Machine-learning estimates, not calculations

{"formula": "monoclinic ZrO2", "case": "nearest-neighbour configuration of the C_Zr substitutional defect and one F atom in an interstitial position", "xc": "ML-predicted HSE06", "remark": "shallow levels aren't counted", "E_C − ε(+2/+1) [eV]": 4.77}
{"formula": "β-Si3N4", "sg": "P63/m", "case": "nearest-neighbour configuration of the Ta-on-Si substitution and substitutional Al on the Si site", "xc": "ML-HSE06", "remark": "shallow levels aren't counted", "-1/-2 thermodynamic level below the CBM [eV]": 0.7}
{"formula": "monoclinic HfO2", "case": "complex of nickel substituting for hafnium and a Zr_Hf substitution", "xc": "ML-predicted HSE06", "remark": "shallow levels aren't counted", "-2/-3 level below the conduction band minimum [eV]": 0.54}
{"formula": "wurtzite AlN", "sg": "P63mc", "case": "substitutional Si on the N site with a vacancy left by a missing Al atom as its nearest neighbour", "xc": "estimated HSE06", "remark": "shallow levels aren't counted", "CBM-referenced depth of ε(+2/+1) [eV]": 3.16}
{"formula": "zinc-blende GaSb", "sg": "F-43m", "case": "Te_Sb substitution paired with a H atom at an interstitial site", "xc": "estimated HSE06", "remark": "shallow levels aren't counted", "depth of the +2/0 level below the CBM [eV]": 0.71}
{"formula": "4H-SiC", "case": "Au_Si-Sb_Si pair", "xc": "ML-HSE06", "remark": "shallow levels aren't counted", "energy of the 0/-1 transition below the conduction band bottom [eV]": 1.63}